{"compound": "Re in Cu at 700 K", "method": "ML-r²SCAN", "free energy of segregation to grain boundaries [eV]": -0.26}
{"compound": "As in Pt at 750 K", "method": "ML-r²SCAN", "free energy of segregation to grain boundaries [eV]": -0.68}
{"compound": "germanium in copper at 550 K", "method": "ML-r²SCAN", "free energy of segregation to grain boundaries [eV]": -0.39}
{"compound": "tin in aluminum at 500 K", "method": "ML-r²SCAN", "free energy of segregation to grain boundaries [eV]": -0.67}
{"compound": "Pd in Au at 800 K", "method": "ML-r²SCAN", "free energy of segregation to grain boundaries [eV]": -0.06}
{"compound": "rhenium in aluminum at 650 K", "method": "ML-r²SCAN", "free energy of segregation to grain boundaries [eV]": -0.29}
{"compound": "O in Ru at 650 K", "method": "ML-r²SCAN", "free energy of segregation to grain boundaries [eV]": -1.45}
{"compound": "technetium in aluminum at 400 K", "method": "ML-r²SCAN", "free energy of segregation to grain boundaries [eV]": -0.29}